Compound	Space group	Theory	ρ_0 × λ [×10⁻¹⁶ Ω m²]
tetragonal LaCe2O4Se	P4/mmm	ML-DFT (r2SCAN)	110
Yb5Si3Mo6OsW2C9	R-3m	ML-DFT (r2SCAN)	29.0
Ba5Te2As	C2/c	ML-DFT (r2SCAN)	224
tetragonal Sr4SbAsP6Ir8	P-4m2	ML-DFT (r2SCAN)	23.7
rhombohedral S2RuZn3	R-3m	ML-DFT (r2SCAN)	39.2
orthorhombic Hf2AlPd2Au9	Amm2	ML-DFT (r2SCAN)	19.4
Mn2PtAl	Pmmn	ML-DFT (r2SCAN)	19.6
orthorhombic Cr2Ir3In	Pmm2	ML-DFT (r2SCAN)	17.7
tetragonal CaRh3ZnSi	P4mm	ML-DFT (r2SCAN)	14.7
tetragonal La2Ni4Ga3Sb	P-4m2	ML-DFT (r2SCAN)	14.7
YTh2Fe3	P4/mmm	ML-DFT (r2SCAN)	13.6
BaCoSi2	P21/m	ML-DFT (r2SCAN)	30.4
orthorhombic V6Mo5Al	Immm	ML-DFT (r2SCAN)	12.3
monoclinic CaMg15Si8	Pm	ML-DFT (r2SCAN)	272
Zn7Au2Si	I4/mmm	ML-DFT (r2SCAN)	11.0
orthorhombic Sc2ZnGa3	Pmm2	ML-DFT (r2SCAN)	14.0
Ta12Sn3Ge9B12N4	Fmm2	ML-DFT (r2SCAN)	25.2
Sc2ZrPd6	C2/m	ML-DFT (r2SCAN)	16.8
monoclinic La5AgAl4	Cm	ML-DFT (r2SCAN)	36.0
Hf4Ta2AlCd5	Immm	ML-DFT (r2SCAN)	19.0
Zr3TiRu2	P4/mmm	ML-DFT (r2SCAN)	16.9
orthorhombic BaYAl	Cmcm	ML-DFT (r2SCAN)	38.1
cubic SrBe13	Fm-3c	ML-DFT (r2SCAN)	34.9
rhombohedral Y2C3 (diyttrium tricarbide)	R-3m	ML-DFT (r2SCAN)	26.4